A fitted model's guesses for materials that may not exist

When Ni<sub>2</sub>MgO<sub>3</sub> [Imm2] is calculated with ML-r²SCAN, the vibrational free energy at 100 K is 66 meV atom⁻¹.

When Mo<sub>16</sub>H<sub>20</sub>BN<sub>14</sub> [P-1] is calculated with ML-r2SCAN+rVV10, the total magnetic moment per atom is 0.00 μB per atom.

When Fe<sub>6</sub>Mn<sub>2</sub>CrNb<sub>4</sub> [R-3m] is calculated with ML-r²SCAN, the volumetric mass density is 8.2 g cm⁻³.

We ran ML-r²SCAN on NaSc8Zn8Ag7F48 [Pm] and found that its m<sub>dh</sub>* is 17 m_0.